{"formula": "Cr3Al13Mn14Sb12", "sg": "Pmm2, no. 25", "xc": "ML-r2SCAN", "bulk modulus B0 [GPa]": 70}
{"formula": "Cs2Ba3SiBi4As", "sg": "I4/mmm", "xc": "ML-r2SCAN+rVV10", "bulk modulus B0 [GPa]": 22.6}
{"formula": "Au4Ag8GaZn8Y6", "sg": "C2/m, no. 12", "xc": "ML-r2SCAN", "bulk modulus B0 [GPa]": 93}
{"formula": "Cr5V3Ta3Ti", "sg": "Pm, no. 6", "xc": "ML-r2SCAN", "bulk modulus B0 [GPa]": 181}